About these data: all values are estimated by a machine-learned model of the named method and are neither calculated nor measured. Some random noise has been added.

Q: What is the estimated HSE trapping energy (energy released when the neutral cluster binds one more neutral interstitial) for an interstitial platinum atom bound to a vacancy decorated with three As on adjacent substitutional sites in diamond cubic Si (Fd-3m)? A: 2.7 eV.
Modelling a defect pair of boron-site zirconium and boron-site platinum in h-BN (P63/mmc) with estimated HSE, one finds that the binding energy Eb (positive = bound) for neutral defects is 1.42 eV.
Estimated r²SCAN | Tl(0001)/rutile-type MgF2(101) with 10.8 atoms of manganese per square nanometre between film and substrate (remark: not checked against measurements) | work of adhesion (energy per area to part the interface into relaxed surfaces, leaving the impurity where the energy is lower) | 0.0 J/m^2
In this work, the pairing energy for neutral defects (positive means attraction) for Ru on Ge's site next to Sn on Ge's site in diamond-cubic Ge (Fd-3m) at the estimated HSE level is 0.12 eV.
If you need the relaxed separation energy per unit area for the interface between Cu(111) and calcium hexaboride-type YB6(111) containing carbon at a dose of 1.3e15 cm^-2 (remark: this method has passed no lab check, and failed one on pairs that react), estimated r2SCAN+rVV10 gives about 1.7 J/m^2.
The value we adopt for the estimated r²SCAN segregation energy (energy change on moving the dopant from inside the semiconductor to its most stable interface site) of one cobalt atom in an interstitial position at the buried interface of Lu-covered Si(111) (remark: an idealized interface) is -2.2 eV.
Modelling the complex formed by a Pt interstitial defect and a Li interstitial defect in diamond-cubic germanium (Fd-3m, no. 227) with estimated HSE, one finds that the pairing energy (neutral pair from neutral constituents, isolated defects minus complex) is about 0.9 eV.
The table lists the estimated HSE interstitial trapping energy for a vacancy with two Se on neighbouring lattice sites in elemental silicon (Si) after capturing one aluminum atom in an interstitial position (remark: all defects neutral) as 3.3 eV.
